Predictions of a model fitted to DFT for possibly hypothetical materials (not calculations).

Rh5Mg7 (I4mm) was studied in ML-PBEsol+SOC, where its intrinsic resistivity at 300 K equals 13.9 uOhm cm. Within ML-r²SCAN+rVV10, MgZn2CdBi4Se10 (I-42m) (at 300 K) is found to have an isotopically pure κph of 0.86 W/(m K). GeZn5(001) surface (C2/m, #12) was studied in ML-r²SCAN+rVV10, where its vacuum work function equals 4.37 eV. Within ML-hybrid DFT (HSE06), Ag2GaGeNO3 (Ama2, #40) is found to have an estimated bandgap energy of 1.75 eV.